Estimates for ideal, clean interfaces

Compound  Theory  Remark  Ideal work of separation [J/m2]
W5Si3 (100) on a V (100) substrate  ML-predicted r²SCAN+rVV10  -  3.9
LaSeF (0001) on a Ge (111) substrate  ML-predicted r²SCAN+rVV10  -  0.9
Sn (100) on a La10Si8O3 (10-10) substrate  ML-predicted r²SCAN+rVV10  -  1.6
R-3m RbDyO2(0001) on Pnma SrZrO3(010)  ML-predicted r²SCAN+rVV10  -  0.4
BaSnO3 (100) on a GaSb (100) substrate  ML-predicted r²SCAN+rVV10  -  1.7
Ca(111) on Ni2B(101) (CuAl2 structure)  ML-predicted r²SCAN+rVV10  this method has passed no lab check, and failed one on pairs that react  2.9
TiIr3 (110) on a Si3Ge (112) [diamond structure (110)] substrate  ML-predicted r²SCAN+rVV10  this method failed a lab check: work of separation  4.8
PtSb (10-11) on an Ag3AsS3 (11-20) substrate  ML-predicted r²SCAN+rVV10  this method failed a lab check: work of separation  1.2